Q: What does ML-r2SCAN give for the Sr-Zr-Ni compound SrZrNi6 [P6_3/mmc, hexagonal]?
A: The bulk elastic modulus is 131 GPa.

Q: What does ML-r2SCAN+rVV10 give for Sr3(BO3)As [P6_3/mmc, hexagonal]?
A: The bulk elastic modulus is 64 GPa.

Task: estimate the ML-r2SCAN+rVV10 result for AlCd12Se3 (aluminum cadmium selenide) [P-3m1, trigonal].
Answer: bulk elastic modulus 51.1 GPa

Q: What does ML-r2SCAN give for LiGePaSe [Pca2_1, orthorhombic]?
A: The bulk elastic modulus is 68 GPa.

Task: estimate the ML-r2SCAN result for the Y-Ir-Ga compound YIr4Ga6 [P-6m2, hexagonal].
Answer: bulk elastic modulus 167 GPa

Q: What does ML-PBEsol give for Lu2MoW7S3O21 [Im-3m, cubic]?
A: The bulk elastic modulus is 221 GPa.

Q: What does ML-r2SCAN+U+rVV10 give for TlNiCo3O8 [C2/m]?
A: The bulk elastic modulus is 103 GPa.

Task: estimate the ML-r2SCAN result for Ge2HfO6 [P-31m, trigonal].
Answer: bulk elastic modulus 246 GPa

Q: What does ML-r2SCAN give for LiSc2SbO6 [R3, rhombohedral]?
A: The bulk elastic modulus is 139 GPa.

Q: What does ML-r2SCAN give for Mn4Ge2CN [P-3m1, trigonal]?
A: The bulk elastic modulus is 123 GPa.

Task: estimate the ML-r2SCAN result for YbCo3C2 [P6/mmm].
Answer: bulk elastic modulus 222 GPa

Task: estimate the ML-r2SCAN result for CaNi5Se2 (calcium nickel selenide) [P6_3, hexagonal].
Answer: bulk elastic modulus 97 GPa

Task: estimate the ML-r2SCAN result for the Ca-Ag-Ga compound Ca2Ag3Ga [C2/c, monoclinic].
Answer: bulk elastic modulus 56 GPa

Q: What does ML-r2SCAN give for Zr3NiBi [P21/m]?
A: The bulk elastic modulus is 105 GPa.

Task: estimate the ML-r2SCAN result for Pb2Gd22O35 (lead gadolinium oxide) [P2/m, monoclinic].
Answer: bulk elastic modulus 124 GPa

Task: estimate the ML-r2SCAN+rVV10 result for CsNaCl2 (cesium sodium chloride) [P4/nmm, tetragonal].
Answer: bulk elastic modulus 20.0 GPa

Q: What does ML-r2SCAN+rVV10 give for BaAgScTe3 (barium silver scandium telluride) [Cmcm, orthorhombic]?
A: The bulk elastic modulus is 42.0 GPa.

Q: What does ML-r2SCAN give for Rb3V3O8 [P-3m1]?
A: The bulk elastic modulus is 57 GPa.

Task: estimate the ML-r2SCAN result for TbWN2 (terbium tungsten nitride) [Pnma, orthorhombic].
Answer: bulk elastic modulus 250 GPa

Q: What does ML-r2SCAN+rVV10 give for ZnGa2SeS3 [P2/m]?
A: The bulk elastic modulus is 41.0 GPa.

Task: estimate the ML-r2SCAN+U result for SrO2 [Pna21].
Answer: bulk elastic modulus 75 GPa

Q: What does ML-r2SCAN+rVV10 give for C2H10GaN [C2/c, monoclinic]?
A: The bulk elastic modulus is 9.1 GPa.

Q: What does ML-r2SCAN give for K3HgIr2Pd8W [P4mm, tetragonal]?
A: The bulk elastic modulus is 57 GPa.

Q: What does ML-r2SCAN give for ScMo(BO3)2 [C2/c, monoclinic]?
A: The bulk elastic modulus is 194 GPa.

Task: estimate the ML-r2SCAN result for Nb48NiGe15 (niobium nickel germanide) [P1, triclinic].
Answer: bulk elastic modulus 182 GPa

Q: What does ML-r2SCAN+rVV10 give for LiP2H19C4S9O12 [Cc]?
A: The bulk elastic modulus is 17.3 GPa.

Task: estimate the ML-r2SCAN result for the Sr-Ir compound SrIr3 [Cmcm, orthorhombic].
Answer: bulk elastic modulus 155 GPa

Q: What does ML-r2SCAN give for the Ru-Co-Zn compound RuCo3Zn4 [P4/mmm, tetragonal]?
A: The bulk elastic modulus is 154 GPa.

Task: estimate the ML-r2SCAN+rVV10 result for Na4LiAt5 [R-3m, rhombohedral].
Answer: bulk elastic modulus 17.3 GPa

Task: estimate the ML-r2SCAN result for the Co-Zn-Sn compound Co5Zn2Sn [I4/mmm, tetragonal].
Answer: bulk elastic modulus 158 GPa

Q: What does ML-r2SCAN give for Zr4RhSi (zirconium rhodium silicide) [P4/mcc, tetragonal]?
A: The bulk elastic modulus is 131 GPa.

Task: estimate the ML-r2SCAN result for Ba6Sr9Ga8Si12 (barium strontium gallium silicide) [P-42m, tetragonal].
Answer: bulk elastic modulus 43.0 GPa